Surrogate-model predictions

formula  symmetry  system  theory  defect formation energy [eV]
La2GeNbN5  Cmc2_1, orthorhombic  neutral nitrogen vacancy (V_N), N-rich  ML-r2SCAN  0.88
Co5Ca6O15  C2, monoclinic  neutral oxygen vacancy (V_O), O-rich  ML-r2SCAN  2.04
Fe8Sb2O15  R32, rhombohedral  neutral iron vacancy (V_Fe), Fe-rich  ML-r²SCAN+U  5.49
andalusite (Al2SiO5)  -  neutral silicon vacancy (V_Si), Si-rich  ML-r2SCAN  14.31
Ce3NbN2  Cmcm  neutral N vacancy, N-rich  ML-r2SCAN  3.79
WTi18YCa2O27  I4/mmm, tetragonal  neutral oxygen vacancy (V_O), O-rich  ML-r2SCAN  5.56
Ti2Ta2Hf3Lu3C10  P-6m2, hexagonal  neutral carbon vacancy (V_C), C-rich  ML-r2SCAN  0.32
Ni17Nb6Ge7  I4mm, tetragonal  neutral nickel vacancy (V_Ni), Ni-rich  ML-r2SCAN  0.31
PaPdSi  Pnma  neutral Pa vacancy, Pa-rich  ML-r2SCAN  2.96
Sc3Sb  Pmmn  neutral Sb vacancy, Sb-rich  ML-r²SCAN+rVV10  4.37
GaMnZr  Imma, orthorhombic  neutral gallium vacancy (V_Ga), Ga-rich  ML-r2SCAN  2.64
BTO (BaTiO3)  R-3, rhombohedral  neutral oxygen vacancy (V_O), O-rich  ML-r2SCAN  5.91
VNb3Se6  P6_322, hexagonal  neutral selenium vacancy (Vac_Se), Se-rich  ML-r²SCAN+rVV10  3.93
BiSnSr2N  P4/mmm, tetragonal  neutral nitrogen vacancy (V_N), N-rich  ML-r²SCAN+rVV10  0.85
SnHf3Sb2O11  I4/mmm, tetragonal  neutral oxygen vacancy (V_O), O-rich  ML-r2SCAN  3.77
Sn4TlS8  C2/m, monoclinic  neutral tin vacancy (V_Sn), Sn-rich  ML-r²SCAN+rVV10  1.18
tungsten(VI) oxide (WO3)  Pnma, orthorhombic  neutral oxygen vacancy (V_O), O-rich  ML-r²SCAN+rVV10  3.73
CuAl2O4  I-42d  neutral O vacancy, O-rich  ML-r²SCAN+U  4.63
Au8Sr3Ge3  Pnnm, orthorhombic  neutral strontium vacancy (V_Sr), Sr-rich  ML-r2SCAN  3.29
CoMnGe  P-3m1, trigonal  neutral manganese vacancy (V_Mn), Mn-rich  ML-r2SCAN  0.36
FeAgAs  P4/nmm, tetragonal  neutral iron vacancy (V_Fe), Fe-rich  ML-r2SCAN  0.24
CoFeCu2Se4  I-42m, tetragonal  neutral iron vacancy (V_Fe), Fe-rich  ML-r2SCAN  1.88
CaScNi2  P4/mmm  neutral Sc vacancy, Sc-rich  ML-r2SCAN  2.78
Sn6Cd6U2Ba13N24  C2, monoclinic  neutral barium vacancy (V_Ba), Ba-rich  ML-r2SCAN  3.91
V4Pt3  C2/m, monoclinic  neutral platinum vacancy (Vac_Pt), Pt-rich  ML-r2SCAN  2.79
Zn7Cu19Ni7Ag2  Cc  neutral Ni vacancy, Ni-rich  ML-r2SCAN  0.74
Zr4N3  I4/mmm, tetragonal  neutral nitrogen vacancy (V_N), N-rich  ML-r2SCAN  3.55
La2SiO  I4_1/amd, tetragonal  neutral oxygen vacancy (V_O), O-rich  ML-HSE06  6.28
MnAgEu  Pnma, orthorhombic  neutral manganese vacancy (V_Mn), Mn-rich  ML-r2SCAN  0.81
Rh2Al3  P-3m1  neutral Rh vacancy, Rh-rich  ML-r2SCAN  2.49
Zr6ZnN3  P2_1/m, monoclinic  neutral nitrogen vacancy (V_N), N-rich  ML-r2SCAN  4.02
Au5Tl3S4  R-3m, rhombohedral  neutral sulfur vacancy (V_S), S-rich  ML-r2SCAN  1.52